TaGe2/SiGe(110) stack / ML-r2SCAN / interface energy 1.2 J/m^2
LaPd5/AlSb(001) stack / ML-r2SCAN / interface energy -0.7 J/m^2